These calculated values have been blurred a little, so none is exact.

The short answer is that the approximate r2SCAN+rVV10 with HSE06 band edges ΔEc (TbAsO4 relative to HfS2) for the TbAsO4 (100)/HfS2 (0001) heterointerface (remark: 4f levels left out) is 1.68 eV.
For O_i at the Si0.5Ge0.5/Ge(001) heterointerface (1.55×10¹⁴ cm⁻²) (remark: the alloy is an ordered stand-in), the change in the band offsets of Si0.5Ge0.5 relative to Ge expected from approximate DFT-HSE06 is 0.05 eV.
The table lists the approximate DFT-r2SCAN interfacial segregation energy relative to bulk Si0.75Ge0.25 for O as an interstitial at the interface of Si0.75Ge0.25 on Si(001) (0.84×10¹⁴ per cm²) (remark: the alloy is an ordered stand-in; a nearly equal site gives another shift) as 0.1 eV.
Turning to a nearest-neighbor Si_Zr–Ta_Zr pair in monoclinic zirconium oxide (P21/c) (remark: some electrons of Si_Zr–Ta_Zr(-2) may be the host's own), the approximate PBE0 double acceptor level (-1/-2) above Ev amounts to about 5.86 eV.
What does approximate DFT-r2SCAN give for the migration barrier along [0 1 0] of diffusion of interstitial P in ordered crystalline IGZO (P2/m, 5+ charge state) (remark: In r2SCAN a form with the displaced host atom further from the guest, or the host further rearranged, lies up to 0.3 eV below the lowest compact form)? about 2.4 eV.
According to approximate DFT-r2SCAN, the migration energy barrier Em parallel to the (0 0 1) plane for diffusion of interstitial Co in wurtzite gallium(III) nitride (P63mc, 2+ charge state, unpaired electrons: 3) equals about 1.6 eV.
The table lists the approximate DFT-HSE06 binding energy Eb (positive = bound) for (Zr_Hf-V_Hf)^{0} formed from Zr_Hf^{0} + V_Hf^{0} for a nearest-neighbor Zr_Hf–V_Hf pair in ferroelectric orthorhombic hafnium dioxide (remark: Zr_Hf–v_Hf(0) has rearranged away from the named sites; the host may rearrange around Zr_Hf–v_Hf(0); Zr_Hf–v_Hf can rearrange into a lower defect; v_Hf(0) can rearrange into a lower defect; the host may rearrange around v_Hf(0); v_Hf can rearrange into a lower defect) as about -0.02 eV.
Approximate DFT-r2SCAN | an interfacial B impurity occupying the Al, Ga or In site in the In0.5Al0.5As-on-In0.5Ga0.5As(001) heterostructure (1.44×10¹⁴ cm⁻²) | interfacial segregation energy relative to bulk In0.5Al0.5As | -0.11 eV
Here the binding energy Eb (positive = bound) for (N_B-V_B)^{0} formed from N_B^{+1} + V_B^{-1} for a nearest-neighbor N_B–V_B pair in h-boron nitride (remark: v_B can rearrange into a lower defect) is given by approximate PBE0 as about 2.7 eV.
Note that the approximate PBE0 donor level (+1/0) above Ev for a nearest-neighbor F_O–Sc_Mg pair in rock-salt magnesia is 6.9 eV.
For P4/nbm BaAl2Te4(100) on P63mc CdSe(10-10), the approximate r2SCAN+rVV10 with HSE06 band edges ΔEv (BaAl2Te4 relative to CdSe) is about 0.2 eV.
